| formula | method | remark | n-type SBH [eV] |
|---|---|---|---|
| Pm-3m Sr₃SnO(110)/R3m GeTe(11-20) Schottky contact | ML-r2SCAN+rVV10 with HSE06 band edges | this method failed a lab check | 0.28 |
| Pm-3m CoGa(110)/P2₁/c Ca₃WO₆(10-1) Schottky contact, lattice match 2 | ML-r2SCAN+rVV10 with HSE06 band edges | this method failed a lab check | 0.97 |
| P6/mmm NbB₂(0001)/Pn-3m SiC₂N₄(110) Schottky contact | ML-r2SCAN+rVV10 with HSE06 band edges | this method failed a lab check | 2.98 |
| Pm-3m ScPt3(100) on R3m GeTe(11-20) | ML-r2SCAN+rVV10 with HSE06 band edges | this method failed a lab check | 0.64 |
| I4/mcm V₅Si₃(110)/Pmn2₁ Ag₃AsS₄(110) Schottky contact | ML-r2SCAN+rVV10 with HSE06 band edges | this method failed a lab check | 0.68 |
| Cmc21 WP2(010) on Fm-3m Cs2SnCl6(100) | ML-r2SCAN+rVV10 with HSE06 band edges | this method failed a lab check | 2.04 |
| Fm-3m CoSi2(110) on F-43m InSb(110) | ML-r2SCAN+rVV10 with HSE06 band edges | this method failed a lab check | -0.25 |
| Fm-3m YSe(100) on Fd-3m C(110), fit 2 | ML-r2SCAN+rVV10 with HSE06 band edges | this method failed a lab check | 4.17 |
| Fm-3m HoAs(100) on P-4m2 Ga2AsP(001) [zincblende (100)] | ML-r2SCAN+rVV10 with HSE06 band edges | this method failed a lab check; 4f levels left out | 1.49 |
| P4₂/mnm MoO₂(100)/P6₃mc InN(10-10) Schottky contact, lattice match 2 | ML-r2SCAN+rVV10 with HSE06 band edges | this method failed a lab check | -0.44 |
| Pm-3m Fe₄N(110)/P4mm PbTiO₃(100) Schottky contact | ML-r2SCAN+rVV10 with HSE06 band edges | this method failed a lab check | 0.61 |
| Im-3m Nb(111)/C2/c PrNbO₄(010) Schottky contact, lattice match 3 | ML-r2SCAN+rVV10 with HSE06 band edges | this method failed a lab check; 4f levels left out | 0.72 |
| I4₁/amd Sn(100)/Cmc2₁ Rb₂S₃(010) Schottky contact | ML-r2SCAN+rVV10 with HSE06 band edges | this method failed a lab check | 0.88 |
| Pm-3m CuAu₃(100)/I4₁/amd YVO₄(100) Schottky contact | ML-r2SCAN+rVV10 with HSE06 band edges | this method failed a lab check | 0.45 |
| Pm-3m VIr₃(100)/Fm-3m MgO(100) Schottky contact | ML-r2SCAN+rVV10 with HSE06 band edges | this method failed a lab check | 2.99 |
| Fm-3m Pd(110) on R-3c NdAlO3(01-12), fit 3 | ML-r2SCAN+rVV10 with HSE06 band edges | this method failed a lab check; 4f levels left out | 3.32 |